ML estimates (not simulated directly):

Compound; Space group; System; Theory; Remark; Result
orthorhombic Cu₃AsS₄; -; F at the S position (F_S); ML-HSE06 hybrid DFT; further charges may be stable; trap level Et − Ev (-/0) 0.4 eV
tetragonal Pd₂Mo₃SiB₂; I4cm; -; ML-r2SCAN meta-GGA; -; estimated band gap 0.0 eV
cubic Na₂MoO₄ (110) covered by cubic C (111); -; -; ML-r2SCAN+rVV10 with HSE06 band edges; -; barrier height for holes going from C to Na₂MoO₄ 1.9 eV
monoclinic RbHoCr₂O₈; C2/m; -; ML-r2SCAN meta-GGA; without LO-TO splitting; highest phonon wavenumber at q = 0 (without LO–TO splitting) 1017 cm⁻¹
monoclinic SrBi₂S₄; C2/c; -; ML-r2SCAN meta-GGA; -; shear modulus μ 14 GPa
Sr-terminated SrZrO₃ (010)–Cu (001) interface; -; -; ML-r2SCAN+rVV10 with HSE06 band edges; -; Schottky barrier height for electrons 1.9 eV
tetragonal Fe₂RuPt₉(1 0 0) surface; P4/mmm; -; ML-RPBE; -; E_ads(C) from RPBE 2.0 eV
orthorhombic ordered OsGa₀.₅Al₁.₅; Amm2; -; ML-r2SCAN meta-GGA; -; shear modulus μ 135 GPa
triclinic LiPa₉O₂₀; P-1; -; ML-r2SCAN meta-GGA; -; estimated band gap 0.0 eV
orthorhombic K₂CrCl₅·H₂O; Pnma; -; ML-HSE06, on the structure from r2SCAN+U; -; electronic part of the relative permittivity (εel) 2.7
cubic Cs₃K₄RbSe₄(1 0 0) surface; F-43m; from the bulk band edges; ML-r2SCAN+rVV10; -; valence band maximum below the vacuum level 3.0 eV
single-layer MoSi₂N₄ on a Tl (0001) electrode; -; -; ML-r2SCAN+rVV10 with HSE06 band edges; this method failed a lab check; Schottky barrier height for electrons 0.0 eV